Estimates, from a fitted model

For each compound: ML-estimated lattice constant a [Å]; ML-estimated heat conductivity [W m⁻¹ K⁻¹]
hexagonal DyAsIn [No. 194] = 4.406 10
trigonal CaSb₂Ir₂ [No. 154] = 7.54 3.4
tetragonal TmB₂Pt₂C [No. 139] = 3.707 15
tetragonal CaCo₁.₄Ni₀.₆As₂ [No. 139] = 4.035 15
YAu3Al7 [R-3c] = 7.94 21
hexagonal K₆Na₃InSb₄ [No. 194] = 8.72 0.80
tetragonal DyNbSi [No. 139] = 4.080 11
tetragonal Mg₅Te₈Au [No. 112] = 9.73 0.78